Surrogate-model predictions

{"compound": "R-3m Sb(0001) on Fddd TiSi2(111)", "method": "ML-r2SCAN+rVV10", "interface separation energy [J m-2]": 0.75}
{"compound": "Pm-3m NbRh3(100) on Pnma CaTiO3(100)", "method": "ML-r2SCAN+rVV10", "remark": "this method failed a lab check: work of separation", "interface separation energy [J m-2]": 1.98}
{"compound": "K3OI(100) [Pm-3m] with an yttrium tetraboride (001) [P4/mbm] overlayer", "method": "ML-r2SCAN+rVV10", "remark": "this method failed a lab check: work of separation", "interface separation energy [J m-2]": 3.51}
{"compound": "P63/mmc ZrNi3(10-11) on Im-3m Cr(110)", "method": "ML-r2SCAN+rVV10", "interface separation energy [J m-2]": 4.6}
{"compound": "vanadium(100) [Im-3m] with an iron(110) [Im-3m] overlayer", "method": "ML-r2SCAN+rVV10", "interface separation energy [J m-2]": 4.79}
{"compound": "niobium-tin(100) [Pm-3n] with an indium(001) [I4/mmm] overlayer", "method": "ML-r2SCAN+rVV10", "interface separation energy [J m-2]": 2.57}
{"compound": "nickel(111) coating on Ta-terminated ditantalum nitride (10−11) (ε-Fe2N structure)", "method": "ML-r2SCAN+rVV10", "remark": "this method has passed no lab check, and failed one on pairs that react", "work of interfacial separation per unit area [J m-2]": 4.74}
{"compound": "lead telluride (110) [Fm-3m] with a sodium(110) [Im-3m] overlayer", "method": "ML-r2SCAN+rVV10", "remark": "this method failed a lab check: work of separation", "interface separation energy [J m-2]": 0.71}
{"compound": "potassium chloride (100) [Fm-3m] with a tetraindium tritelluride (010) [Pnnm] overlayer", "method": "ML-r2SCAN+rVV10", "interface separation energy [J m-2]": 0.16}
{"compound": "Ag3Sn(100) [Pmmn] with a CoSn(0001) [P6/mmm] overlayer", "method": "ML-r2SCAN+rVV10", "interface separation energy [J m-2]": 2.26}
{"compound": "copper(I) iodide (110) [F-43m] with a zinc gallate (110) [Fd-3m] overlayer", "method": "ML-r2SCAN+rVV10", "interface separation energy [J m-2]": 0.77}
{"compound": "rhodium(001) coating on Ta-terminated tantalum nitride (0001) (tungsten carbide structure)", "method": "ML-r2SCAN+rVV10", "remark": "this method has passed no lab check, and failed one on pairs that react", "work of interfacial separation per unit area [J m-2]": 7.01}
{"compound": "titanium diboride (10-11) [P6/mmm] with a beryllium(0001) [P6_3/mmc] overlayer", "method": "ML-r2SCAN+rVV10", "interface separation energy [J m-2]": 3.45}
{"compound": "ZrMo2(100) [Fd-3m] with a nickel germanide (001) [Pnma] overlayer", "method": "ML-r2SCAN+rVV10", "interface separation energy [J m-2]": 4.26}
{"compound": "Zr3GeO8(101) [I-42m] with a BaAg2(011) [Imma] overlayer", "method": "ML-r2SCAN+rVV10", "remark": "this method failed a lab check: work of separation", "interface separation energy [J m-2]": 1.89}
{"compound": "niobium diantimonide (20-1) [C2/m] with a ZrRu(110) [Pm-3m] overlayer", "method": "ML-r2SCAN+rVV10", "interface separation energy [J m-2]": 2.61}